Estimated by a model fitted to DFT

## Cmcm niobium monoboride (010)/I4/mcm pentatungsten trisilicide (100)
ML-estimated r2SCAN+rVV10 results
separation work: 3.26 J/m²

## Fm-3m platinum (111)/C2/c SrGa₄O₇ (100)
ML-estimated r2SCAN+rVV10 results
remark: this method failed a lab check: work of separation
separation work: 2.09 J/m²

## P63/mmc TaS2(0001) on R-3m RbHoO2(0001)
ML-estimated r2SCAN+rVV10 results
remark: this method failed a lab check: work of separation
separation work: 0.6 J/m²

## P4/mmm CuAu (001)/P6₃/mmc thallium (10-10)
ML-estimated r2SCAN+rVV10 results
separation work: 1.93 J/m²

## Imma BaAg₂ (011)/I4₁/amd scandium vanadate (100)
ML-estimated r2SCAN+rVV10 results
remark: this method failed a lab check: work of separation
separation work: 0.97 J/m²

## Fm-3m rhodium (100)/P6₃mc aluminum nitride (10-10)
ML-estimated r2SCAN+rVV10 results
remark: this method failed a lab check: work of separation
separation work: 3.04 J/m²

## Cmcm chromium monoboride (111)/P-3m1 magnesium iodide (01-11)
ML-estimated r2SCAN+rVV10 results
remark: this method failed a lab check: work of separation
separation work: 0.73 J/m²

## I4/mmm molybdenum disilicide (110)/P6/mmm magnesium diboride (10-10)
ML-estimated r2SCAN+rVV10 results
separation work: 3.47 J/m²